* Sc₂IrTa₃ [R3̄m, No. 166], neutral scandium vacancy (V_Sc), Sc-rich growth conditions: ML-r²SCAN energy of formation 3.31 eV
* Zr₅C₄ [R3̄m, No. 166], neutral zirconium vacancy (V_Zr), Zr-rich growth conditions: ML-r²SCAN energy of formation 5.21 eV
* ZnSc₂S₄ thiospinel, neutral sulfur vacancy (V_S), S-rich growth conditions: ML-r2SCANh energy of formation 3.55 eV
* SrCa3Mg [Pm-3m], neutral Mg vacancy, Mg-rich: ML-r²SCAN energy of formation 0.63 eV
* Ca4ZrN4 [P-1], neutral N vacancy, N-rich: ML-r2SCANh energy of formation 3.15 eV
* RuRhGa₂ [Fm3̄m, No. 225], neutral gallium vacancy (V_Ga), Ga-rich growth conditions: ML-r²SCAN energy of formation 2.42 eV
* Hf₃SiO₈ [I4̄2m, No. 121], neutral silicon vacancy (V_Si), Si-rich growth conditions: ML-r²SCAN energy of formation 13.26 eV
* ordered HoGe₀.₇₅Si₀.₂₅ [Pmm2, No. 25], neutral germanium vacancy (V_Ge), Ge-rich growth conditions: ML-r²SCAN energy of formation 2.40 eV
* KBa₃GeSe₃ [I4̄3m, No. 217], neutral barium vacancy (V_Ba), Ba-rich growth conditions: ML-r2SCAN+rVV10 energy of formation 4.53 eV
* C₁₆H₁₂MnN₈ [C2/c, No. 15], neutral nitrogen vacancy (V_N), N-rich growth conditions: ML-r²SCAN energy of formation 1.94 eV
* YCrNbO₇ [P2/c, No. 13], neutral oxygen vacancy (V_O), O-rich growth conditions: ML-r²SCAN energy of formation 2.55 eV
* La6Sn2AsS3 [C2/m], neutral As vacancy, As-rich: ML-r2SCAN+rVV10 energy of formation 4.37 eV